Surrogate-model predictions

- film of orthorhombic PtSi(101) on β-PbF2(111): ML-estimated r2SCAN+rVV10 (remark: this method failed a lab check: work of separation) interface separation energy 0.7 J m-2
- 4H SiC(11-20) on Pnma GdScO3(110): ML-estimated r2SCAN+rVV10 interface separation energy 2.6 J m-2
- film of cubic FeNi3(110) on fcc Ag(110): ML-estimated r2SCAN+rVV10 interface separation energy 2.5 J m-2
- Pm-3m ThRh3(100) on I41md TaAs(103): ML-estimated r2SCAN+rVV10 interface separation energy 3.9 J m-2
- film of rhombohedral RbLaO2(0001) on orthorhombic CaH2(100): ML-estimated r2SCAN+rVV10 interface separation energy 0.3 J m-2
- film of orthorhombic CaAg(001) on mullite-type Bi2Al4O9(010): ML-estimated r2SCAN+rVV10 (remark: this method failed a lab check: work of separation) interface separation energy 1 J m-2
- P4/mmm NbIr(110) on F-43m ScPdSb(100): ML-estimated r2SCAN+rVV10 (remark: this method failed a lab check: work of separation) interface separation energy 2.9 J m-2
- film of cubic VN(100) on trigonal Hf2N2S(01-11): ML-estimated r2SCAN+rVV10 (remark: this method failed a lab check: work of separation) interface separation energy 1.2 J m-2
- film of cubic NiAl(110) on tetragonal BaTiO3(110): ML-estimated r2SCAN+rVV10 (remark: this method failed a lab check: work of separation) interface separation energy 1.3 J m-2
- film of tetragonal SrHCl(001) on tetragonal LaOF(001): ML-estimated r2SCAN+rVV10 interface separation energy 1.1 J m-2
- film of L12 HfIr3(100) on hexagonal NdGa2(10-11): ML-estimated r2SCAN+rVV10 interface separation energy 4.5 J m-2
- film of hexagonal YB2(10-11) on cubic KBr(110): ML-estimated r2SCAN+rVV10 (remark: this method failed a lab check: work of separation) interface separation energy 0.6 J m-2
- film of hexagonal NbSi2(10-10) on cubic KBr(100): ML-estimated r2SCAN+rVV10 (remark: this method failed a lab check: work of separation) interface separation energy 0.7 J m-2
- P63/mmc Zn(0001) on Cmcm InBr(010): ML-estimated r2SCAN+rVV10 (remark: this method failed a lab check: work of separation) interface separation energy 0.5 J m-2
- film of spinel ZnRh2O4(100) on MoSi2-type OsAl2(001): ML-estimated r2SCAN+rVV10 interface separation energy 3.6 J m-2
- I41md TaP(001) on Fd-3m YNi2(100): ML-estimated r2SCAN+rVV10 interface separation energy 3.9 J m-2
- film of trigonal La2O3(0001) on wurtzite-stannite Cu2MgSiSe4(010): ML-estimated r2SCAN+rVV10 interface separation energy 0.7 J m-2
- F-43m CdS(110) on Pnma PbBi2S4(001): ML-estimated r2SCAN+rVV10 interface separation energy 0.5 J m-2
- film of fcc Cu(111) on WC-type ZrTe(10-10): ML-estimated r2SCAN+rVV10 interface separation energy 1.2 J m-2
- film of anti-ThCr2Si2-type La2BiO2(103) on cubic La(100): ML-estimated r2SCAN+rVV10 interface separation energy 1.6 J m-2
- film of cubic DyH2(110) on cubic HoTl(111): ML-estimated r2SCAN+rVV10 interface separation energy 1.5 J m-2
- film of hcp Os(10-11) on β′-NbRu(101): ML-estimated r2SCAN+rVV10 interface separation energy 6.5 J m-2
- film of hexagonal BeO(10-10) on cubic CaTe(100): ML-estimated r2SCAN+rVV10 interface separation energy 1 J m-2
- film of hexagonal Na3Sb(10-10) on trigonal La2O3(0001): ML-estimated r2SCAN+rVV10 interface separation energy 0.5 J m-2